Output of a DFT surrogate for materials that may not exist (not calculations).

Within ML-r²SCAN+rVV10, C₈H₁₀N₂O₄ [P1̄] is found to have an effective mass of a hole (m*_h) of 6 mₑ.

Ba₂O₆TaW [P2₁/m] was studied in ML-r²SCAN+U, where its effective mass of a hole (m*_h) equals 2.1 mₑ.

B₃₁CrN₃₆Si₂Ti [P1̄] was studied in ML-r²SCAN+rVV10, where its effective mass of a hole (m*_h) equals 13 mₑ.

CaK₂O₉PdTa₂ [P1] was studied in ML-r²SCAN, where its effective mass of a hole (m*_h) equals 3.1 mₑ.